ML-hybrid DFT (HSE06) gives Y2SbSe (Pmmn) an estimated Eg of 0.00 eV.
ML-r2SCAN+rVV10 gives a-As64Se36 (remark: a learned potential made the glass) a mass density (ρ) of 4.53 g/cm3.
ML-r2SCAN+rVV10 gives CdS (11-20) [P63mc] on top of BaO (100) [Fm-3m] (remark: this method failed a lab check) a work of interfacial separation of 0.64 J/m^2.
ML-DFT (r2SCAN) predicts that Zr3ScCo4Pd6Pt2 (Cm) has a bulk modulus B of 172 GPa.
ML-DFT (r2SCAN) gives the gallium(III) arsenide(110) surface (F-43m) a H2O adsorption energy (r2SCAN) of -0.75 eV.
ML-DFT (r2SCAN) predicts that the indium–molybdenum anti-site defect pair in InMo4S8 (Pm) (charge: 0) has a formation energy of a close antisite pair of 3.55 eV.
ML-DFT (r2SCAN) gives the Ta5W(021) surface (Cmmm) a vacuum work function of 3.95 eV.
ML-DFT (r2SCAN) predicts that the (410) surface of CaSrO2 (Pnma) (from the bulk band edges) has an E_vac − E_VBM of 4.07 eV.